Rough figures, taken from calculations and perturbed at random.

If you need the binding energy of the complex (energy released on pairing) for p-type limit, EF = Ev for a pair made of beryllium incorporated on the gallium sublattice and beryllium incorporated on the gallium sublattice in CuAu-type In₀.₅Ga₀.₅As (an ordered alloy) (remark: Be_Ga–Be_Ga(-2) can rearrange into a lower defect), approximate HSE06 gives about -0.3 eV.
Entry for a pair made of interstitial oxygen and a monovacancy in diamond-cubic Ge (Fd3̄m): approximate HSE06 binding energy of the complex (energy released on pairing) for p-type limit, EF = Ev = about 1.76 eV.
Approximate PBE0 predicts the binding energy of the complex (energy released on pairing) for N_{O}⁺⁴ + P_{Si}⁺¹ → (N_{O}-P_{Si})⁺⁵ for N on O's site next to P on Si's site in ZrSiO4 (I41/amd) (remark: N_O–P_Si(+5) may not be converged; the host may rearrange around N_O–P_Si(+5); the host may rearrange around N_O(+4)) to be about -1.6 eV.
For a pair made of the oxygen self-interstitial and magnesium incorporated on the zinc sublattice in indium gallium zinc oxide InGaZnO₄ (P2/m, an ordered alloy), the binding energy of the complex (energy released on pairing) for Mg_{Zn}⁰ + Oᵢ⁰ → (Mg_{Zn}-Oᵢ)⁰ expected from approximate PBE0 is about -0.25 eV.
This section concerns a pair made of a missing nitrogen atom and magnesium incorporated on the aluminum sublattice in wurtzite AlN, whose binding energy of the complex (energy released on pairing) for Mg_{Al}⁻¹ + V_{N}⁺³ → (Mg_{Al}-V_{N})⁺² in approximate r2SCAN is 2.15 eV.
